Learned estimates of DFT results for materials that may not exist (not simulated directly).

* SrHCl(101) on BaMg2Sb2(0001): ML-r²SCAN+rVV10 (remark: this method failed a lab check) work of separation (WoS) 0.65 J/m2
* film of Ti(10-10) on TiP2S6(100): ML-r²SCAN+rVV10 with HSE06 band edges (remark: this method failed a lab check) n-type barrier height 0.56 eV
* TlGeBr3 (P212121): ML-r²SCAN+rVV10 enthalpy of formation -0.75 eV/atom
* SmCsO2 (Pnma), at 300 kelvin: ML-r2SCAN meta-GGA lattice thermal conductivity without isotope scattering 3.4 W/m·K